| crystal | space group | system | theory | remark | result |
|---|---|---|---|---|---|
| Sc5Sn3 on Si(001), with segregated Pt | - | - | ML-r²SCAN with HSE06 band edges | this method failed a lab check | n-type Schottky barrier height 0.22 eV |
| cubic chromium | Im-3m | Ge at infinite dilution | ML-r²SCAN | - | heat of solution with respect to the pure elemental solute 0.01 eV |
| cubic U3CaK4O12 | Im-3m | - | ML-r²SCAN | without LO-TO splitting | maximum zone-center phonon frequency (no LO-TO splitting) 786 1/cm |
| BaZrO3(100) [Pm-3m]/SiC2N4(110) [Pn-3m] heterojunction | - | - | ML-r²SCAN+rVV10 with HSE06 band edges | - | band offset VBM(film) − VBM(substrate) 0.56 eV |
| triclinic zinc tungstate | P-1 | (001) surface, from the bulk band edges | ML-r²SCAN | - | E_vac − E_VBM 8.12 eV |
| Li2MgBr4 | Cmmm | Te on Br's site | ML-DD-RSH-CAM | further charges may be stable | (0/1-) CTL above the VBM 3.19 eV |
| trigonal Ir4Rh | P3_121 | - | ML-r²SCAN | - | estimated VBM–CBM gap 0.00 eV |
| In0.5Ga0.5P0.9375Sb0.0625/Ge on In0.5Al0.5As0.3125P0.6875(110) | - | - | ML-HSE06 + SOC | this method failed a lab check | band offset CBM(second layer) − CBM(first layer) -0.27 eV |
| orthorhombic RuLa2Ge3 | Fmmm | neutral germanium vacancy (VGe), Ge-rich chemical potentials | ML-r²SCAN | - | defect formation energy 2.06 eV |
| TiAl3(112) [I4/mmm] covered by GeTe(100) [Fm-3m], lattice match 2 | - | - | ML-r²SCAN+rVV10 | this method failed a lab check | interfacial work of separation 1.58 J m-2 |
| SnV4Se8 | C2/m | (10-1) surface | ML-r²SCAN+rVV10 | - | surface energy γ 0.36 J m-2 |
| orthorhombic CuNaLiSbS4 | Pmn2_1 | (110) surface | ML-r²SCAN+D4 | - | surface energy γ 0.29 J m-2 |